These calculated values have been blurred a little, so none is exact

* m-hafnium oxide, tantalum-barium pair (TaHf–BaHf): approximate HSE binding energy (positive means attraction) for Fermi energy at mid-gap 0.63 eV
* HfZrO₄ (HZO) [Pc], vacancy-fluorine pair (VHf–FO), ordered alloy: approximate HSE (remark: F_O–v_Hf can rearrange into a lower defect; v_Hf can rearrange into a lower defect) binding energy (positive means attraction) for F_O• + V_Hf′′′′ ⇌ (F_O-V_Hf)′′′ 2.02 eV